formula	space group	system	theory	formation energy [eV]
YZn3As3 (yttrium zinc arsenide)	#40	neutral point defect Va_As, As-rich	ML-r²SCAN+rVV10	2.7
CrAlB4 (chromium aluminum boride)	#191	neutral point defect Va_B, B-rich	ML-r²SCAN	1.1
KBa2LaPd4 intermetallic	#11	neutral point defect Va_Ba, Ba-rich	ML-r²SCAN	2.5
Y3Hf2Mg9	Immm	neutral Y vacancy, Y-rich	ML-r²SCAN	2.2
CuZn2GaS4 (copper zinc gallium sulfide)	#82	neutral point defect Va_Zn, Zn-rich	ML-r²SCAN+rVV10	2.8
Ca5Zr3Sn3O2 (calcium zirconium tin oxide)	#2	neutral point defect Va_O, O-rich	ML-r²SCAN	6.6
YRhGa intermetallic	#62	neutral point defect Va_Rh, Rh-rich	ML-r²SCAN	2.1
As2Se3	C2/m	neutral As vacancy, As-rich	ML-r²SCAN+rVV10	1.6